Properties predicted by machine learning (not first-principles results).

Y5Mg5Cu2Ag3 (space group C2/m) / ML-r2SCAN / plasma frequency 3.34 eV
Al3 Rh1 Sc3 Si2 (space group I4/mmm, No. 139) / ML-r2SCAN / plasma frequency 2.81 eV
MnNi2Te2Se4 (space group P63/mmc) / ML-r2SCAN / plasma frequency 2.63 eV
Ir6 Pt1 Sr8 Zr1 (space group R-3m, No. 166) / ML-r2SCAN / plasma frequency 2.90 eV
SmAuAs2 (space group Cmce) / ML-r2SCAN / plasma frequency 3.44 eV
C3 Mo2 Zr2 (space group R-3m, No. 166) / ML-r2SCAN / plasma frequency 4.23 eV
Al7 Au4 Ga1 Pt4 Y4 (space group P4/nmm, No. 129) / ML-r2SCAN / plasma frequency 4.36 eV
Ag1 Pt1 Y1 (space group Imma, No. 74) / ML-r2SCAN / plasma frequency 4.14 eV